Learned estimates of DFT results:

[ML-r2SCAN+rVV10] CsHgBrCl2 in Cmcm: formation energy with spin-orbit coupling = -1.38 eV/atom
[ML-r2SCAN] FIn in Cmcm: formation energy with spin-orbit coupling = -1.79 eV/atom